Rb2CoGeS4 [Pc, monoclinic]; ML-r2SCAN meta-GGA (remark: without LO-TO splitting); highest phonon wavenumber at q = 0 (without LO–TO splitting) 399 cm-1
triclinic bismuth tantalate, K in an interstitial position (K_i); an ML model of the study of a defect (r2SCAN, against HSE06's band edges) (remark: further charges may be stable); formation energy of the defect with the Fermi level at mid-gap, under growth conditions that favour it 3.95 eV